Note: every value here is a machine-learned estimate of the named method's result; none was calculated or measured. Some random noise has been added.

For the vacancy–Hf complex (V(S)–Hf(i)) in 2H-molybdenum(IV) sulfide (P6_3/mmc), we find the estimated HSE06 binding energy for neutral pair from neutral constituents (energy released on pairing) to be about 2.2 eV.
The estimated HSE06 number for the binding energy (positive if they attract) (between neutral defects) of a substitutional vanadium impurity at the silicon site paired with a substitutional fluorine impurity at the oxygen site in quartz (SiO₂) (No. 154) is about 1.5 eV.
Next is interstitial Hf next to interstitial O in rhombohedral LaAlO3 (R-3c), where estimated HSE06 puts the binding energy of the complex (neutral defects, positive = bound) at about 5.7 eV.
The estimated HSE06 value of the pairing energy (neutral pair from neutral constituents, > 0 is attractive) for a nearest-neighbor Fe_Zr–H_i pair in monoclinic ZrO2 (P21/c) is about 5.0 eV.
If estimated HSE06 is used for a complex of an As atom occupying an O lattice site and a Cr atom occupying a Ge lattice site (AsO–CrGe) in α-quartz germanium oxide, the resulting binding energy (positive if they attract) (between neutral defects) is 1.0 eV.
For the pair binding energy for neutral pair from neutral constituents (positive if bound) for a gold dopant on a boron site complexed with lithium at an interstitial site in cubic boron monoarsenide (F-43m), the estimated HSE06 value is 1.3 eV.
Modelling Bi on Hf's site next to Se on O's site in HfO2 (Pca21) with estimated HSE06, one finds that the binding energy (positive if they attract) (between neutral defects) is 0.50 eV.
Question: For the C–Au complex (C_Sn–Au_Sn) in α-SnO (P4/nmm, tetragonal), what is the binding energy E_b (neutral pair from neutral constituents, energy cost of separating the pair) in estimated HSE06? Answer: 0.11 eV.
